Machine-learning estimates, not calculations

film of orthorhombic Cu2GeTe3(010) on cubic LaTe(100) by ML-estimated r²SCAN+rVV10 -> work of separation 0.97 J/m²
film of trigonal BaZnO2(0001) on cubic CdS(110) by ML-estimated r²SCAN+rVV10 -> work of separation 0.85 J/m²